These notes report only estimates from a machine-learned model of what the named methods would give, not calculations or measurements. Some random noise has been added.

At the ML-estimated HSE06 level, the binding energy (separated minus paired, all defects neutral) for the Li interstitial paired with Bi at a site normally held by Ti at nearest-neighbour distance in rutile TiO2 is about 0.5 eV.
Method: ML-estimated r2SCAN; property: segregation energy; structure: the Pt interstitial where TaC meets Si(001) (remark: an idealized interface); value: -2.7 eV.
If ML-estimated r2SCAN is used for a single B atom replacing Si sitting between the V3Sn film and the Si(110) surface (remark: an idealized interface), the resulting dopant segregation energy (positive if the dopant prefers the semiconductor interior to every interface site) is -1.7 eV.
ML-estimated r2SCAN predicts the relaxed separation energy per unit area for a layer of Ru(0001) on a substrate of rock salt-type MgO(001) with 1.3e15 atoms/cm² of S sandwiched between them (remark: not checked against measurements) to be 0.2 J/m2.
